Machine-learning estimates, not calculations

Formula, Symmetry, Case, Method, Result
ZnTe, F-43m, "Mo on interstitial sites, q = +3, zinc-blende", surrogate r2SCAN, diffusion barrier 1.39 eV
anatase TiO2, I41/amd, complex of Sr replacing a Ti atom and a Ni interstitial, surrogate HSE06, defect-pair binding energy for Sr_Ti(-2) + Ni_i(0) → Sr_Ti–Ni_i(-2) 0.27 eV